P4/mbm V3B2(100) on R-3 MgPSe3(0001)
functional: ML-r2SCAN+rVV10 with HSE06 band edges
remark: this method failed a lab check
electron Schottky barrier: 1.5 eV

V(110)/hexagonal BN(0001) stack
functional: ML-r2SCAN+rVV10 with HSE06 band edges
remark: this method failed a lab check
electron Schottky barrier: 2.1 eV

R-3 Mo3Te4(01-12) on R-3m RbLuO2(0001)
functional: ML-r2SCAN+rVV10 with HSE06 band edges
remark: this method failed a lab check
electron Schottky barrier: 4.3 eV

Cu(111)/HfS2(0001) stack
functional: ML-r2SCAN+rVV10 with HSE06 band edges
remark: this method failed a lab check
electron Schottky barrier: 0.2 eV

Pd3Sn(100)/AlInP2(100) [zincblende (110)] stack, fit 2
functional: ML-r2SCAN+rVV10 with HSE06 band edges
remark: this method failed a lab check
electron Schottky barrier: 1.1 eV

PtGe2(110)/MgAs4(100) stack, fit 2
functional: ML-r2SCAN+rVV10 with HSE06 band edges
remark: this method failed a lab check
electron Schottky barrier: 0.9 eV

Fe2B(101)/BaCO3(101) stack, fit 2
functional: ML-r2SCAN+rVV10 with HSE06 band edges
remark: this method failed a lab check
electron Schottky barrier: 2.4 eV

Dy(10-10)/AlSb(100) stack, fit 2
functional: ML-r2SCAN+rVV10 with HSE06 band edges
remark: this method failed a lab check; 4f levels left out
electron Schottky barrier: 0.8 eV

Os(0001)/GaSb(110) stack
functional: ML-r2SCAN+rVV10 with HSE06 band edges
remark: this method failed a lab check
electron Schottky barrier: 0.2 eV

Nb3Se4(10-10)/ZnGa2Te4(001) stack
functional: ML-r2SCAN+rVV10 with HSE06 band edges
remark: this method failed a lab check
electron Schottky barrier: 0.8 eV

Al(100)/CaTiF6(11-20) (R-3m) stack
functional: ML-r2SCAN+rVV10 with HSE06 band edges
remark: this method failed a lab check
electron Schottky barrier: 0.5 eV

R-3m Ti8C5(01-15) on Pnma Ca2Sn(001)
functional: ML-r2SCAN+rVV10 with HSE06 band edges
remark: this method failed a lab check
electron Schottky barrier: 0.4 eV

Al(100)/K2S(110) stack
functional: ML-r2SCAN+rVV10 with HSE06 band edges
remark: this method failed a lab check
electron Schottky barrier: 0.6 eV

Y3Ge5(011)/CaMg2As2(0001) stack
functional: ML-r2SCAN+rVV10 with HSE06 band edges
remark: this method failed a lab check
electron Schottky barrier: 1.2 eV

Fd-3m SrPd2(100) on Pmc21 InGaN2(010) [wurtzite (10-10)]
functional: ML-r2SCAN+rVV10 with HSE06 band edges
remark: this method failed a lab check
electron Schottky barrier: 0.4 eV

Fe3Si(111)/LaYO3(100) stack
functional: ML-r2SCAN+rVV10 with HSE06 band edges
remark: this method failed a lab check
electron Schottky barrier: 2.5 eV

monoclinic MoO2(10-1)/MgMoN2(10-10) stack, fit 2
functional: ML-r2SCAN+rVV10 with HSE06 band edges
remark: this method failed a lab check
electron Schottky barrier: 1.6 eV

I4/mmm Gd2BiO2(001) on P21/c Ba3As14(001)
functional: ML-r2SCAN+rVV10 with HSE06 band edges
remark: this method failed a lab check; 4f levels left out
electron Schottky barrier: 0.8 eV

Ti2InN(0001)/FeS2(100) stack
functional: ML-r2SCAN+rVV10 with HSE06 band edges
remark: this method failed a lab check
electron Schottky barrier: 0.4 eV

Ni3Sn4(001)/cubic C(100) stack
functional: ML-r2SCAN+rVV10 with HSE06 band edges
remark: this method failed a lab check
electron Schottky barrier: 4.5 eV

Pm-3m Ti3AlN(100) on P63mc AlN(11-20), fit 2
functional: ML-r2SCAN+rVV10 with HSE06 band edges
remark: this method failed a lab check
electron Schottky barrier: 2.4 eV

V3B2(100)/LiB3O5(100) stack, fit 2
functional: ML-r2SCAN+rVV10 with HSE06 band edges
remark: this method failed a lab check
electron Schottky barrier: 3.1 eV

P63/mmc Ti2AlN(0001) on R-3m TlErS2(0001)
functional: ML-r2SCAN+rVV10 with HSE06 band edges
remark: this method failed a lab check; 4f levels left out
electron Schottky barrier: 1.3 eV

ErSb(100)/SbI3(10-11) stack
functional: ML-r2SCAN+rVV10 with HSE06 band edges
remark: this method failed a lab check; 4f levels left out
electron Schottky barrier: 0.5 eV